Output of a DFT surrogate for known or invented materials (not calculations)

According to ML-DFT (r2SCAN), the V_O^0 defect in NiCr2O7 [#205] (at the O-rich extreme) has an energy of formation of 2.95 eV.

According to ML-r²SCAN+rVV10, the V_S^0 defect in CaCd2S3 [#44] (at the S-rich extreme) has an energy of formation of 3.16 eV.

According to ML-DFT (r2SCAN), the V_S^0 defect in K5Li3BaMgNi2As4S4 [#2] (at the S-rich extreme) has an energy of formation of 4.71 eV.

At the ML-DFT (r2SCAN) level, a neutral Se vacancy in LiAlGeSe4 [I-4] (Se-rich) shows an energy of formation of 2.19 eV.

According to ML-DFT (r2SCAN), the V_Pd^0 defect in CaPd2Sn10 [#36] (at the Pd-rich extreme) has an energy of formation of 1.69 eV.

At the ML-DFT (r2SCAN) level, the V_Na^0 defect in Na2CdF4 [#55] (at the Na-rich extreme) shows an energy of formation of 6.20 eV.

According to ML-r²SCAN+U, the V_O^0 defect in Ca3CoRuO6 [#15] (at the O-rich extreme) has an energy of formation of 4.30 eV.

At the ML-DFT (r2SCAN) level, the V_Ag^0 defect in AgRh4Te8 [#216] (at the Ag-rich extreme) shows an energy of formation of 0.63 eV.

At the ML-DFT (r2SCAN) level, a neutral O vacancy in Ta3O6N [Cm] (O-rich) shows an energy of formation of 5.37 eV.

At the ML-r²SCAN+rVV10 level, the V_S^0 defect in NdCuS2 [#14] (at the S-rich extreme) shows an energy of formation of 3.68 eV.

According to ML-r²SCAN+U, a neutral O vacancy in Ca3Ru2O7 [I4/mmm] (O-rich) has an energy of formation of 3.63 eV.

According to ML-r²SCAN+U, the V_Ni^0 defect in NaNiO2 [#33] (at the Ni-rich extreme) has an energy of formation of 4.23 eV.

At the ML-DFT (r2SCAN) level, the V_Ir^0 defect in Co3Rh2Ir4 [#12] (at the Ir-rich extreme) shows an energy of formation of 1.71 eV.

According to ML-DFT (r2SCAN), the V_Sc^0 defect in Mn3Sc3S8 [#12] (at the Sc-rich extreme) has an energy of formation of 7.02 eV.

According to ML-DFT (r2SCAN), a neutral Te vacancy in Zr3AuTe2 [Pmmn] (Te-rich) has an energy of formation of 3.58 eV.

At the ML-DFT (r2SCAN) level, the V_N^0 defect in NbON [#14] (at the N-rich extreme) shows an energy of formation of 2.30 eV.

At the ML-DFT (r2SCAN) level, a neutral S vacancy in LiZr2S3 [P6322] (S-rich) shows an energy of formation of 4.37 eV.

At the ML-DFT (r2SCAN) level, the V_O^0 defect in Ag3CuO2 [#166] (at the O-rich extreme) shows an energy of formation of 1.70 eV.

At the ML-DFT (r2SCAN) level, the V_Pd^0 defect in Sr2Pd2Ti3 [#12] (at the Pd-rich extreme) shows an energy of formation of 2.58 eV.

At the ML-DFT (r2SCAN) level, the V_Hf^0 defect in HfSnO4 [#65] (at the Hf-rich extreme) shows an energy of formation of 16.49 eV.

At the ML-DFT (r2SCAN) level, the V_S^0 defect in CdGa2SeS3 [#1] (at the S-rich extreme) shows an energy of formation of 2.72 eV.

According to ML-r²SCAN+rVV10, the V_O^0 defect in Fe2C7O7S2 [#62] (at the O-rich extreme) has an energy of formation of 4.57 eV.

According to ML-DFT (r2SCAN), a neutral Ag vacancy in Ag2GeS3 [Cmc21] (Ag-rich) has an energy of formation of 0.81 eV.

At the ML-hybrid DFT (HSE06) level, the V_O^0 defect in Sr4CdO5 [#166] (at the O-rich extreme) shows an energy of formation of 4.92 eV.

According to ML-DFT (r2SCAN), a neutral Sn vacancy in HfMn6Sn6 [P6/mmm] (Sn-rich) has an energy of formation of 1.39 eV.

According to ML-DFT (r2SCAN), a neutral P vacancy in Mg7Sc6Nb7Fe15P16 [P-3m1] (P-rich) has an energy of formation of 3.52 eV.

According to ML-r²SCAN+rVV10, a neutral Rb vacancy in RbLaGeS4 [Pnma] (Rb-rich) has an energy of formation of 4.44 eV.

According to ML-DFT (r2SCAN), a neutral Al vacancy in Sr6Zr2Al8Ag5 [Pmmn] (Al-rich) has an energy of formation of 1.62 eV.

According to ML-DFT (r2SCAN), the V_Fe^0 defect in TaFeCo [#62] (at the Fe-rich extreme) has an energy of formation of 2.24 eV.

At the ML-DFT (r2SCAN) level, the V_B^0 defect in CoAl5(BO3)6 [#147] (at the B-rich extreme) shows an energy of formation of 10.04 eV.

According to ML-DFT (r2SCAN), a neutral N vacancy in ScNb3N6 [P21/m] (N-rich) has an energy of formation of -0.16 eV.

At the ML-DFT (r2SCAN) level, a neutral Co vacancy in SrCo4Ge6 [I-42m] (Co-rich) shows an energy of formation of 1.26 eV.